rhombohedral As₈Rb₃S₁₈Sc₃ [R3̄m, rhombohedral]
functional: ML-DFT-HSE06
predicted band gap: 2.25 eV

CaLu2PdO6 [P21/c]
functional: ML-DFT-r2SCAN
hole mass: 2.93 m_e

monoclinic Cr₂Cu₉Pd₃₆Ta₂V₃ [Pc, monoclinic]
functional: ML-DFT-r2SCAN
bulk modulus: 182 GPa

(001)-oriented tetragonal Li₂Mg₄O₁₂Si₄Te surface [I4̄2m, tetragonal]
functional: ML-DFT-r2SCAN
surface energy: 1.10 J/m²

platinum, Sn at infinite dilution
functional: ML-DFT-r2SCAN
heat of solution from its element: -1.45 eV

Y3HfAl13Fe2Sn2Pt [P-62m], Al and Sn on each other's sites, charge: 0
functional: ML-DFT-r2SCAN
energy to exchange two nearby atoms: 0.38 eV

ScB2 on BeTe(001)
functional: ML-r2SCAN with HSE06 band edges
remark: this method failed a lab check
electron barrier: 1.12 eV

Sr3Mn2O6 [I4/mmm]
functional: ML-r2SCAN+U
remark: without LO-TO splitting
highest zone-center phonon: 588 cm⁻¹